## As4Te3 in R-3m, migration of the arsenic vacancy, path: the easiest
ML-r2SCAN+rVV10 on a learned potential's paths results
migration barrier: 1.2 eV

## In(101) contact to single-layer WS2
ML-r2SCAN+rVV10 with HSE06 band edges results
remark: this method failed a lab check
electron barrier: 0.3 eV

## TaGe4Se5O6 in P4/nmm
ML-HSE06+D3 results
predicted band gap: 0.0 eV

## α-Ga2O3(0001) contacted by TaCr2
ML-r2SCAN with HSE06 band edges results
remark: this method failed a lab check
electron barrier: 0.3 eV